These notes report only estimates from a machine-learned model of what the named methods would give, not calculations or measurements. Some random noise has been added.

With exchange and correlation described by ML-estimated HSE06, the pair binding energy for neutral defects (positive if bound) for the complex formed by an indium substitutional on cadmium and a chromium substitutional on cadmium in cadmium(II) telluride is 0.7 eV.
When N_C-Pt_i in 3C-silicon carbide is treated with ML-estimated HSE06, the binding energy (positive if they attract) (between neutral defects) is 1.9 eV.
Question: For the Ti–Ag complex (Ti(i)–Ag(Ca)) in cubic CaF2, what is the complex binding energy for neutral pair from neutral constituents (isolated defects minus complex) in ML-estimated HSE06? Answer: 7.37 eV.
In the case of an extra hafnium atom on the monolayer adjacent to an extra scandium atom on the monolayer in single-layer tungsten diselenide, the binding energy (cost of moving the two defects far apart, all species neutral) from ML-estimated HSE06 is 2.95 eV.
In this work, the binding energy Eb for neutral pair from neutral constituents (energy cost of separating the pair) for Ti_i–Nb_i in fluorite CeO2 at the ML-estimated HSE06 level is 0.6 eV.
